Wherever a method is named below, the value is a machine-learned estimate of what it would give, not a calculation or measurement. Some random noise has been added.

For aluminum at a site normally held by Ge at the buried interface of CoSi2-covered Ge(001) (remark: an idealized interface), the segregation energy (negative when the best interface site is more stable than a site inside the semiconductor) expected from ML-r²SCAN is about -0.8 eV.
Estimated binding energy of the complex (energy released on pairing) for neutral defects for a complex of Ba incorporated on the Si sublattice and Zn incorporated on the Si sublattice (Ba$_\text{Si}$–Zn$_\text{Si}$) in zinc-blende SiGe (F$\bar{4}$3m, no. 216, an ordered alloy) (ML-HSE): 0.6 eV.
System: Sn on Si's site next to interstitial Ru in zinc-blende SiGe (F-43m, an ordered alloy); functional: ML-HSE; binding energy (neutral pair from neutral constituents, positive = bound): 0.0 eV.
For a substitutional magnesium atom at the boundary between Si(001) and a film of Hf5Ge3 (Mn5Si3 type) (remark: an idealized interface), we find the ML-r²SCAN minimum segregation energy (interface minus semiconductor interior, at the most favourable site) to be -3.33 eV.
The ML-r²SCAN number for the interface segregation energy of interstitial oxygen at the boundary between SiGe(110) and a film of Ir2Si (remark: an idealized interface) is -0.60 eV.
For the As_Si substitutional defect at the buried interface of TaB2-covered SiGe(110) (remark: an idealized interface), ML-r²SCAN gives the interfacial dopant segregation energy as -1.15 eV.
Within ML-r2SCAN+rVV10, the relaxed separation work (lower of the values for leaving the impurity on the film or on the substrate) for Pt3Sn(111) in contact with AlF3(01-12) (rhombohedral trifluoride type) across an interface containing 0.15 ML of carbon (remark: this method failed a lab check: a work of adhesion's change between two substrates) comes to 0.4 J/m^2.
Q: What is the ML-HSE total neutral-cluster binding energy for the Se2BeV cluster in diamond-cubic germanium? A: 5.3 eV.
ML-r²SCAN | an interface between CaGe and Si(110) containing one nitrogen atom in place of a host Si atom (remark: an idealized interface) | bulk-to-interface segregation energy | -2.54 eV
